## a-Hf$_{0.92}$Lu$_{0.06}$Si$_{0.02}$O$_{1.97}$
ML-r2SCAN+rVV10 results
remark: a learned potential made the glass
ΔE$_{form}$: -3.73 eV per atom

## amorphous silicon strontium oxynitride (Sr/(Si+Sr) = 0.06, N/(N+O) = 0.48)
ML-r2SCAN+rVV10 results
remark: a learned potential made the glass
ΔE$_{form}$: -1.98 eV per atom